| crystal | symmetry | method | absorptive part of the interband relative permittivity at 2 eV |
|---|---|---|---|
| Mg4Ag5 | Immm | ML-DFT (r2SCAN) | 11 |
| Fe6Co5Si | Imm2 | ML-DFT (r2SCAN) | 21 |
| Pd4Pt4Al | C2/m | ML-DFT (r2SCAN) | 20 |
| Al3Tc12Pd6O5 | P4/m | ML-DFT (r2SCAN) | 30 |
| La2Ga28Cu10IrPt35 | P4/mmm | ML-DFT (r2SCAN) | 17 |
| Sc3AsSe2 | P-3m1 | ML-r²SCAN+rVV10 | 3.2 |
| Y2Mg2AlSn3 | Pmmm | ML-DFT (r2SCAN) | 23 |
| Sc4Al3 | P6_3/m | ML-DFT (r2SCAN) | 20 |